Neural-network predictions for real and hypothetical materials.

Calculations on Hf3Ni4As4 (space group I-42m) (at 300 K) with ML-DFT-r2SCAN yield a κ_L (isotopically pure) of 7.4 W/m·K.
Calculations on the In0.125Al0.875As0.375P0.625/InAs heterojunction, pseudomorphic on GaSb(110) with ML-HSE06 + SOC (remark: this method failed a lab check) yield a ΔE_v (first layer relative to the second layer) of -0.27 eV.
With ML-r2SCAN+rVV10, we obtain for K2Li2PuTl4In2Br18 (space group R-3) a conduction-band effective mass of 17.2 m_e.
Calculations on monolayer GaS on Mg(10-10) with ML-r2SCAN+rVV10 yield a W_ad (unrelaxed) of 0.28 J/m2.
With ML-r2SCAN and r2SCAN+rVV10, we obtain for ordered Hg0.5Zn0.5Se (space group #160) a total (electronic + ionic) dielectric constant of 15.6.
Calculations on a (011)-oriented surface of HoZnMg (space group #38) with ML-RPBE yield a RPBE ΔE_ads(*C) of 1.82 eV.
With ML-r2SCAN+rVV10, we obtain for a-Sb9Si27Te64 (remark: a learned potential made the glass) a mass density of 4.65 g cm⁻³.
Calculations on ScNb(PO4)2(SO4) (space group #9) with ML-DFT-r2SCAN yield a hole effective mass m_h* of 4.8 m_e.
With ML-DFT-r2SCAN, we obtain for the dilute limit of Mn doping in Nb a solution energy referenced to the solute's elemental chemical potential of 0.19 eV.
Calculations on FeAl4Cu3 (space group #123) with ML-DFT-r2SCAN yield a plasma frequency ω_p of 4.81 eV.
With ML-DFT-r2SCAN, we obtain for Ti12CuNiN8 (space group #12) a bulk modulus of 217 GPa.
Calculations on GdB2O4(OH) (space group #14) with ML-DFT-PBEsol yield a G-modulus of 66 GPa.
Calculations on the ZnSTe (Te fraction 0.0625)/AlP heterojunction, pseudomorphic on GaAs(001) with ML-HSE06 + SOC (remark: this method failed a lab check) yield a ΔE_c (second layer relative to the first layer) of -0.31 eV.
With ML-HSE06 + SOC, we obtain for the AlGaSb (Al fraction 0.8125)/GaAsSb (Sb fraction 0.8125) heterojunction, pseudomorphic on InAs0.6875P0.3125(001) (remark: this method failed a lab check) a ΔE_c (second layer relative to the first layer) of -0.48 eV.
With ML-DFT-r2SCAN, we obtain for a (061)-oriented surface of Hf6C4As (space group #63) a surface energy γ of 2.01 J/m2.
Calculations on Zr2Ni2InSb (space group Pm) with ML-DFT-r2SCAN yield a total (electronic + ionic) dielectric constant of 25.9.
With ML-DFT-r2SCAN, we obtain for Co2Pd5Pt5 (space group #175) a plasma frequency ω_p of 4.60 eV.
Calculations on a C15 YRh2(100)/trigonal La2O2S(0001) stack with ML-r2SCAN+rVV10 (remark: this method failed a lab check) yield a W_sep of 1.66 J/m2.
With ML-RPBE, we obtain for a (310)-oriented surface of Pr10Eu2Sc3Si8Bi (space group #5) a RPBE ΔE_ads(*H) of -0.85 eV.
Calculations on amorphous Si25As10Ge65 with an ML model of a learned potential yield a mass density of 4.55 g cm⁻³.
With ML-r2SCAN+rVV10, we obtain for a fcc Au(111)/cubic CaS(100) stack (remark: this method failed a lab check) a W_sep of 0.85 J/m2.
Calculations on Ba2ScNiSb2 (space group #44) with ML-r2SCAN+rVV10 yield a G-modulus of 20.9 GPa.
With ML-r2SCAN and r2SCAN+rVV10, we obtain for ordered Sn0.125Ge0.875S (space group #160) an electronic dielectric constant of 11.7.
Calculations on NaCr2Cl6 (space group #12) with ML-DFT-HSE06 yield an estimated band gap of 0.08 eV.